Approximate values from a learned model (not first-principles results).

Formula  Space group  Case  Method  Surface energy [J/m²]
HfTa2Ge6  P-3, trigonal  (0001) slab  ML-DFT (r2SCAN)  1.42